Estimates for ideal, clean interfaces

* tetragonal MnF₂ (110) on monoclinic MgWO₄ (11-1): ML-predicted r²SCAN+rVV10 interface separation energy 1.01 J m-2
* body-centered cubic Ta (100) on cubic Mg₃P₂ (100): ML-predicted r²SCAN+rVV10 (remark: this method failed a lab check: work of separation) interface separation energy 2.61 J m-2